Estimated by a model fitted to DFT

{"formula": "Cu₂HgSiS₄ (110) [Pmn2₁]/4H SiC (101̄0) interface", "xc": "estimated r2SCAN+rVV10", "work of separation W_sep [J m⁻²]": 1.83}
{"formula": "La₂TiO₅ (001) [Pnma]/BaMg₂As₂ (0001) [P3̄m1] interface", "xc": "estimated r2SCAN+rVV10", "work of separation W_sep [J m⁻²]": 1.4}
{"formula": "P6/mmm BaAg5(0001) on Fm-3m LaS(100)", "xc": "estimated r2SCAN+rVV10", "work of separation W_sep [J m⁻²]": 1.13}
{"formula": "P4/mmm MnAl(001) on C2/m Nb6C5(021)", "xc": "estimated r2SCAN+rVV10", "work of separation W_sep [J m⁻²]": 3.71}